Values estimated by a neural network for known or invented materials (not first-principles results):

Compound; Symmetry; System; Method; Remark; Result
Ba₃YTe₄(011̄8); R3̄m; -; ML-r²SCAN+rVV10; -; surface formation energy 0.4 J/m^2
Al(001)–zabuyelite-structured Li₂CO₃(001) interface; -; -; ML-r²SCAN+rVV10 with HSE06 band edges; -; n-type Schottky barrier 3.3 eV
LaMg2Pd2; I4/mmm; -; ML-DFT (r2SCAN); -; predicted band-gap energy 0.0 eV
BaZn₂Si₂O₇; Cmcm; Ba-site La, growth conditions most conducive to defect formation; ML-r²SCAN with HSE06 band edges; further charges may be stable; midgap formation energy -0.1 eV
Y₇V₈SbO₃₂; I4̄; -; ML-r²SCAN, quasi-harmonic to first order; -; average linear CTE at 300 K (r2SCAN) 8 10⁻⁶/K
Ti3Ta; Imm2; (001) surface; ML-DFT (r2SCAN); -; surface formation energy 2.1 J/m^2
NaSbO₃/K₀.₅Ag₀.₅Ta₀.₅Nb₀.₅O₃ interface on PbTiO₃(001); -; -; an ML model of a dielectric-dependent hybrid+SOC; this method failed a lab check; conduction band offset E_c(second layer) − E_c(first layer) 0.9 eV
PbSc₂S₄; Fd3̄m; -; ML-HSE06 with spin-orbit coupling where it matters, over all directions; -; CBM effective mass 0.8 m_e
Ti; P63/mmc; dilute Mo solute; ML-DFT (r2SCAN); -; solution enthalpy referenced to the pure solute element 0.6 eV
Zr₄Ga₃Ge(150); Imm2; -; ML-DFT (r2SCAN); -; work function 4.1 eV
CaYAgS₃; C2/m; Y monovacancy; ML-hybrid DFT (HSE06); further charges may be stable; ε(1+/0) − E_v 0.1 eV
GaAs₁₋ₓSbₓ (x = 0.625)/GaAs₁₋ₓSbₓ (x = 0.5625) interface on In₀.₆₂₅Al₀.₃₇₅As(001); -; -; ML-HSE06+SOC; this method failed a lab check; valence band offset E_v(first layer) − E_v(second layer) 0.1 eV
Al3Zn on amorphous Al2O3; -; -; ML-DFT (r2SCAN); a learned potential made the glass; work of separation with slabs frozen at the interface geometry 1.6 J/m^2
Fm-3m Pd(100) on P63/mmc PtSn(10-10); -; -; ML-r²SCAN+rVV10; this method failed a lab check; interface separation energy 3.0 J/m^2
Bi; R-3m; dilute Si solute; ML-r²SCAN+rVV10; -; solution enthalpy referenced to the pure solute element 1.2 eV
zinc-blende ZnTe(110) deposited on cubic RbF(100); -; -; ML-r²SCAN+rVV10 with HSE06 band edges; -; valence band offset E_v(film) − E_v(substrate) 2.9 eV